formula	space group	case	theory	remark	result
ScSb	F-43m	-	ML-GW (G0W0 from HSE06)	-	estimated VBM–CBM gap 2.4 eV
a-Ge₂₁As₁₅Te₉Se₅₅ (at.%)	-	-	ML-r²SCAN+rVV10	a learned potential made the glass	mass density (ρ) 4.4 g/cc
Ca₄Si₄AsP₇	I4₁/acd	(110) face	ML-r2SCAN	-	E_vac − E_VBM 4.4 eV
Be3Ga4C4S	R-3m	-	ML-r2SCAN	-	modulus of rigidity (G) 95 GPa
AlAuCd₂S₄	I4̄2m	Cd on the Au site	ML-r²SCAN+rVV10 with HSE06 band edges	further charges may be stable	acceptor ionization energy (0/−) 2.0 eV
Rh₂GaCd₂Y₁₃	R3m	-	ML-r²SCAN+rVV10	-	estimated VBM–CBM gap 0.0 eV
Ti₃Ba₆Te₂O₁₈	Immm	(101) face	ML-r2SCAN	-	surface formation energy 0.9 J/m^2
amorphous silicon lanthanum boron oxynitride (La/(Si+La+B) = 0.22, B/(Si+La+B) = 0.12, N/(N+O) = 0.29)	-	-	ML-r2SCAN	a learned potential made the glass	zero-frequency dielectric constant 10